Estimates, from a fitted model

Columns: ML-estimated tensile modulus [GPa]; ML-estimated atomic volume [Å³]; ML-estimated temperature of fusion [K]; ML-estimated bulk modulus B [GPa]
Ba3Ti2Se7 (space group P42/mnm) 53 27.6 1442 45.0
Bi6Se2O15 73 15.25 1146 68
Al0.8Co6.32W0.748Mo0.132 263 11.59 1522 209
TiGe1.8Al0.2 200 16.06 1490 122
HoSn6Cu6 113 18.70 1001 90
V2MnC 277 10.89 1968 204
As2BCuH6 25.8 12.21 484 19.0
Mn0.92Pd0.08O 136 11.23 1867 140
Fe0.06Xe0.94 5.9 54.8 209 5.1
Y3CuSi0.9Sn0.1S7 92 20.0 1519 74
Ta0.2Ti0.8 82 17.58 1767 110
V0.84Nb0.16 (space group Im-3m) 103 14.51 2014 157
Hf3Sn2Ge 159 20.4 1849 127
Cs3P3H5N 16.7 23.0 594 12.1
Sc1.02Yb0.98Si2O7 200 12.03 2172 157
Mg2Pd 75 18.45 1085 67
CuFNbRb5TaTi 18.9 36.9 760 15.8
Cu2Ta 213 13.64 1535 180
LaHo2Cr3Sb4O19 212 12.02 1986 168
ScNi3B0.5C0.5 215 11.29 1606 178
Ta0.22Hf0.78C 484 12.24 4099 260
Li0.37Nb0.63N 384 10.11 2149 221
Er2O7Zr2 234 12.96 2521 171
Ti4.922Ge2.093Si0.08Al0.906 199 16.31 1975 126
Cs0.108Ti3C1.692N1.1 425 10.68 2895 236
FeRhCu 175 12.79 1389 174
Co22.68Ga0.32B6 (space group Fm-3m) 234 9.88 1447 232
Rb2Mg2S6C6N6O3 17.0 22.8 552 12.2